# Values estimated by a neural network

Calculations on Nb3Ni5Sb5 (C2) with ML-r2SCAN+rVV10 yield a mean linear CTE at 300 K of 8 ppm/°C.
With ML-r²SCAN, we obtain for Ta<sub>5</sub>Ge<sub>3</sub> (I4/mcm) a mean linear CTE at 300 K of 7 ppm/°C.
With ML-r²SCAN, we obtain for BaTi<sub>9</sub>ZnN<sub>9</sub> (P-1) a mean linear CTE at 300 K of 8 ppm/°C.
Calculations on CaPd2Si (C2/m) with ML-r2SCAN, quasi-harmonic to first order yield an average linear CTE at 300 K (r2SCAN) of 13 ppm/°C.
Calculations on Ba<sub>2</sub>Ir<sub>5</sub>O<sub>9</sub> (P4/mmm) with ML-r²SCAN yield a mean linear CTE at 300 K of 7 ppm/°C.
With ML-r²SCAN, we obtain for BiPt2Te3 (P3m1) a mean linear CTE at 300 K of 12 ppm/°C.
Calculations on Co2SbTe (P-6m2) with ML-r2SCAN, quasi-harmonic to first order yield an average linear CTE at 300 K (r2SCAN) of 13 ppm/°C.
Calculations on Be3CdTe4 (P-43m) with ML-r2SCAN+rVV10 yield a mean linear CTE at 300 K of 8 ppm/°C.
Calculations on lithium dimolybdate (Cmc2<sub>1</sub>) with ML-r²SCAN yield a mean linear CTE at 300 K of 18 ppm/°C.
Calculations on Li<sub>4</sub>MoO<sub>5</sub> (P-1) with ML-r2SCAN, quasi-harmonic to first order yield an average linear CTE at 300 K (r2SCAN) of 25 ppm/°C.
Calculations on Ba<sub>12</sub>Hf<sub>9</sub>V<sub>3</sub>Ir<sub>4</sub>N<sub>12</sub> (C2/c) with ML-r²SCAN yield a mean linear CTE at 300 K of 9 ppm/°C.
With ML-r2SCAN, quasi-harmonic to first order, we obtain for AlVZnCrMo2Ru2 (Fm-3m) an average linear CTE at 300 K (r2SCAN) of 7 ppm/°C.
With ML-r2SCAN, quasi-harmonic to first order, we obtain for Ti<sub>4</sub>In<sub>3</sub>GaO<sub>14</sub> (C2/c) an average linear CTE at 300 K (r2SCAN) of 8 ppm/°C.
Calculations on RaGaO<sub>3</sub> (Pm-3m) with ML-r2SCAN, quasi-harmonic to first order yield an average linear CTE at 300 K (r2SCAN) of 15 ppm/°C.
With ML-r2SCAN, quasi-harmonic to first order, we obtain for LaAuTeO<sub>6</sub> (P6<sub>3</sub>22) an average linear CTE at 300 K (r2SCAN) of 4 ppm/°C.
With ML-r2SCAN, quasi-harmonic to first order, we obtain for SnRh<sub>4</sub>Al<sub>8</sub> (I4/mmm) an average linear CTE at 300 K (r2SCAN) of 10 ppm/°C.
Calculations on InFeCu<sub>3</sub>Bi<sub>2</sub>S<sub>8</sub> (P3m1) with ML-r2SCAN, quasi-harmonic to first order yield an average linear CTE at 300 K (r2SCAN) of 10 ppm/°C.
Calculations on VI (P-6m2) with ML-r2SCAN, quasi-harmonic to first order yield an average linear CTE at 300 K (r2SCAN) of 22 ppm/°C.
Calculations on Pd<sub>3</sub>Zn (Pm-3m) with ML-r2SCAN, quasi-harmonic to first order yield an average linear CTE at 300 K (r2SCAN) of 14 ppm/°C.
With ML-r2SCAN, quasi-harmonic to first order, we obtain for Ra<sub>2</sub>Sr<sub>2</sub>Y<sub>6</sub>Sn<sub>3</sub>O<sub>18</sub> (Pccm) an average linear CTE at 300 K (r2SCAN) of 9 ppm/°C.
Calculations on FePt<sub>3</sub> (Fm-3m) with ML-r2SCAN, quasi-harmonic to first order yield an average linear CTE at 300 K (r2SCAN) of 10 ppm/°C.
With ML-r²SCAN, we obtain for C10H9NO4 (P-1) a mean linear CTE at 300 K of 21 ppm/°C.
With ML-r2SCAN, quasi-harmonic to first order, we obtain for Mn<sub>2</sub>FeNi (P4mm) an average linear CTE at 300 K (r2SCAN) of 14 ppm/°C.
With ML-r2SCAN+rVV10, we obtain for BaAu<sub>2</sub>Te<sub>2</sub> (I4<sub>1</sub>/amd) a mean linear CTE at 300 K of 11 ppm/°C.
Calculations on VNi<sub>3</sub>Si<sub>8</sub> (Pm-3m) with ML-r2SCAN, quasi-harmonic to first order yield an average linear CTE at 300 K (r2SCAN) of 8 ppm/°C.
With ML-r2SCAN, quasi-harmonic to first order, we obtain for lutetium pyrogermanate (P2<sub>1</sub>/c) an average linear CTE at 300 K (r2SCAN) of 3 ppm/°C.
Calculations on Li<sub>2</sub>MgSc<sub>2</sub>Nb<sub>6</sub>O<sub>14</sub> (P2/m) with ML-r2SCAN, quasi-harmonic to first order yield an average linear CTE at 300 K (r2SCAN) of 7 ppm/°C.
With ML-r²SCAN, we obtain for CoSn3O6 (P6322) a mean linear CTE at 300 K of 8 ppm/°C.
With ML-r2SCAN, quasi-harmonic to first order, we obtain for ThGaSn<sub>2</sub> (P4/mmm) an average linear CTE at 300 K (r2SCAN) of 16 ppm/°C.
With ML-r2SCAN, quasi-harmonic to first order, we obtain for Nd<sub>3</sub>CBi (Amm2) an average linear CTE at 300 K (r2SCAN) of 10 ppm/°C.
With ML-r²SCAN, we obtain for Zr<sub>3</sub>IrPd (Cmcm) a mean linear CTE at 300 K of 9 ppm/°C.
Calculations on CuPd<sub>2</sub>O<sub>5</sub> (C2/c) with ML-r²SCAN yield a mean linear CTE at 300 K of 6 ppm/°C.